These calculated values have been blurred a little, so none is exact.

Applied to a Sb$_2$Te$_3$/SbI$_3$ van der Waals heterostructure, approximate r²SCAN+rVV10 with HSE06 band edges gives the conduction band offset E$_c$(Sb$_2$Te$_3$) − E$_c$(SbI$_3$) as about -0.4 eV.
With approximate r²SCAN+rVV10 with HSE06 band edges, the conduction band offset E$_c$(In$_2$Se$_3$-tet) − E$_c$(PbI$_2$) for an In2Se3-tet/PbI$_2$ van der Waals heterostructure is about 0.6 eV.
When a Mo$_{0.25}$W$_{0.75}$Te$_2$/ZrS$_2$ van der Waals heterostructure (remark: unreliable, as it has next to no gap) is treated with approximate r²SCAN+rVV10 with HSE06 band edges, the conduction band offset E$_c$(Mo$_{0.25}$W$_{0.75}$Te$_2$) − E$_c$(ZrS$_2$) is 1.25 eV.
According to approximate r²SCAN+rVV10 with HSE06 band edges, the conduction band offset E$_c$(SnSe$_2$) − E$_c$(MoSi$_2$N$_4$) for a SnSe$_2$/MoSi$_2$N$_4$ van der Waals heterostructure equals -1.32 eV.
Approximate r²SCAN+rVV10 with HSE06 band edges predicts the conduction band offset E$_c$(LaOCl) − E$_c$(PtTe$_2$) for LaOCl on PtTe2 to be 2.08 eV.
Property: conduction band offset E$_c$(MoSSe) − E$_c$(SnS$_2$); system: a MoSSe/SnS$_2$ van der Waals heterostructure; approximate r²SCAN+rVV10 with HSE06 band edges value: 1.23 eV.
